# ML estimates for possibly hypothetical materials

1. CaAg2Ge2 (I4/mmm), (100) surface: ML-r2SCAN meta-GGA work function 4.12 eV
2. PtCrO₄ (010) (#65): ML-r2SCAN meta-GGA work function 6.70 eV
3. Ho₂Pd₃Al (011̄5) (#166): ML-r2SCAN meta-GGA work function 3.61 eV
4. Y3Cu4Ge4 (Immm), (010) surface: ML-r2SCAN meta-GGA work function 4.03 eV
5. La₄Ni₃Sb₈ (113) (#111): ML-r2SCAN+rVV10 work function 4.04 eV
6. Nb₃N₂ (112̄6) (#167): ML-r2SCAN+rVV10 work function 3.43 eV
7. La₅Tl₂ (021) (#62): ML-r2SCAN+rVV10 work function 3.09 eV
8. Tb₂Cu₂Sn (221) (#127): ML-r2SCAN meta-GGA work function 3.56 eV
9. Sc₇ThN₈ (101) (#123): ML-r2SCAN meta-GGA work function 2.18 eV
10. α-La₃Al₁₁ (011): ML-r2SCAN meta-GGA work function 3.83 eV
11. Nb2Ga (I4/mcm), (001) surface: ML-r2SCAN meta-GGA work function 4.49 eV
12. Ti3Pd (Pm-3m), (110) surface: ML-r2SCAN meta-GGA work function 3.60 eV